Estimates, from a fitted model

# ML-estimated Debye temperature [K]
CaGa2Si2O8, 462
SiAu, 233
PdBi3, 129
Ba0.85Sr0.15SnO3, 516
Cu5Se3, 231
YbAu2.21Al8Ge2.79, 309
Ta2NiS4, 297
TaNbSiO3, 492
HfZr2, 249
Gd3Zn2, 199
TaTiVN3, 631
YReAu, 242
Ge9Rh2, 340
YBe5, 778
TaMg0.123Fe1.107Te3, 174
Cu2.65Ag0.35SbSe4, 227
PrTeP, 258
GdSi3Au, 343
Sr3CdPtS6, 264
AlBrO, 321
K2SrSe2, 209
LuGa5Ni, 315
FeCu3 [Pm-3n], 346
RbZnP, 281